Estimates from a network trained on simulations for real and hypothetical materials.

[ML-r²SCAN] ScFe₁₀Co₅Be₃₂ in F-43m: magnetisation = 0.791 T